# Learned estimates of DFT results for real and hypothetical materials (not simulated directly)

compound; symmetry; theory; density of electronic states at εF [per eV per atom]
Ti2Te8PtAu; P3m1, No. 156; ML-r²SCAN; 0.412
Zn3Si2Ni3GePd3; P21/m, No. 11; ML-r²SCAN; 0.295
Ni8ScZrMg3Hf3; Pnnm, No. 58; ML-r²SCAN; 0.643
Sc4Pd3Ga intermetallic; R-3m, No. 166; ML-r²SCAN; 0.578
Nb2Ni2GaSi; Pmc21; ML-r²SCAN; 0.633
CaAu3Rh intermetallic; P4/nmm, No. 129; ML-r²SCAN; 0.416
BaAuIn intermetallic; P213, No. 198; ML-r²SCAN; 0.240
Nb4CdIr intermetallic; P4/mmm, No. 123; ML-r²SCAN; 0.74
Sc3Co3Sb2Rh; R-3m; ML-r²SCAN; 0.243
Ni12ScMg2Y2Sr; F-43m, No. 216; ML-r²SCAN; 0.687
La2Ta9NbV2Ge4; P3m1; ML-r²SCAN; 0.74
In8Sc15Te3P4; P3, No. 143; ML-r²SCAN; 0.526
VAu6Sn8; R-3; ML-r²SCAN; 0.356
Sc2Rh2In; C2/c; ML-r²SCAN; 0.515
Zr6Zn7Ga7Pd4 intermetallic; I4/mmm, No. 139; ML-r²SCAN; 0.270
Y5Au; Cm; ML-r²SCAN; 0.83